Formula; Symmetry; Case; Functional; Remark; Result
hexagonal LaSeF(101̄2) contacted by tetragonal WB(001), lattice match 2; -; -; ML-r2SCAN+rVV10 with HSE06 band edges; this method failed a lab check; barrier height ΦBn 0.51 eV
LuS₂; P2₁/c; -; ML-HSE06; -; ε∞ 8.0
MgSe; Fm3̄m; Sb_Se; ML-HSE06; further charges may be stable; charge-state transition level (0/−) referenced to the VBM 1.15 eV
glassy GaScOxNy (Ga:Sc = 51:49, O:N = 67:33); -; -; ML-r²SCAN; a learned potential made the glass; predicted electronic band gap taking tail states into account 2.75 eV
MnSn₃Se₄; P4̄3m; paired Sn-on-Mn and Mn-on-Sn antisites, charge: 0; ML-r²SCAN; -; antisite pair formation energy (nearby sites) 0.50 eV
Zr₈PtAu₂; C2/m; V_Au⁰, Au-rich; ML-r²SCAN; -; formation energy E_f 3.16 eV
Mg7ZnIn12; P-1; (001) surface; ML-RPBE; -; hydrogen adsorption energy calculated with the RPBE functional 0.36 eV
V₂O₃(SeO₃)₂; P2₁/c; Ti_V, in the growth that favours it most; ML-r2SCAN+rVV10 with HSE06 band edges; further charges may be stable; formation energy ΔEf with the Fermi level at the center of the bandgap 1.53 eV
Y₄Rh₉Si₅(0001); R3̄m; -; ML-r²SCAN; -; ΔE_ads(CO) at the r²SCAN level -2.20 eV
LaLuTe3; P1; (02-1) surface; ML-r2SCAN+rVV10; -; γ_surf 0.62 J/m2
Mn₁₁SiO₂₄; C2; -; ML-r2SCAN+U; -; shear modulus 87 GPa
orthorhombic HoFeO₃; -; -; ML-r2SCAN+U and HSE06; -; ε∞ 4.93
KHI2; R-3m; -; ML-r2SCANh; without LO-TO splitting; highest-frequency Γ mode without LO–TO splitting 830 cm^-1
LiVS₂; P31m; vanadium on the lithium site; ML-DD-RSH-CAM; further charges may be stable; charge-state transition level (+/0) referenced to the VBM 1.73 eV
cubic CdTe(100) contacted by rock-salt InTe(100), lattice match 2; -; -; ML-r2SCAN+rVV10 with HSE06 band edges; this method failed a lab check; barrier height ΦBn 0.65 eV
Fe₂TiSnO₆; P1; -; ML-r2SCAN+U; -; valence-band hole effective mass 18.4 m_e
Ca2Si; Pnma; Pm on Ca's site, in the growth that favours it most; ML-r2SCAN with HSE06 band edges; further charges may be stable; formation energy ΔEf with the Fermi level at the center of the bandgap 0.05 eV
glassy Ta₀.₈₆Ga₀.₀₈Si₀.₀₆O₂.₃₉; -; -; ML-r2SCAN with HSE06's shift; "a learned potential made the glass; this method failed a lab check"; predicted Tauc bandgap Eg 4.73 eV
Y₇H₂O₇F₅; C2/m; -; ML-r²SCAN; -; valence-band hole effective mass 3.9 m_e
glassy Al₀.₄₈Y₀.₂₈Ga₀.₂₄O₁.₅; -; -; ML-r²SCAN; a learned potential made the glass; predicted electronic band gap taking tail states into account 3.93 eV
Ti; P63/mmc; dilute Ru solute; ML-r²SCAN; -; enthalpy of solution from the pure element -0.23 eV
Fdd2 Ba3P4(010) on F-43m BN(100); -; -; ML-r2SCAN+rVV10 with HSE06 band edges; -; valence band offset (Ba₃P₄ relative to BN) 1.89 eV
Ba₄Lu₃InO₁₀; P312; -; ML-r²SCAN; -; shear modulus 51 GPa
KNdO₂; R3̄m; V_Nd; ML-r2SCAN with HSE06 band edges; "further charges may be stable; 4f levels left out"; charge-state transition level (+/0) referenced to the VBM 0.99 eV